Within ML-r²SCAN shifted to the HSE06 gap, RbLiBiF6 [P-31c] is found to have a Abbe number of 29.8. Within ML-r²SCAN+rVV10 shifted to the HSE06 gap, Ge2H2N4O3 [P21/c] is found to have a Abbe number of 47.7.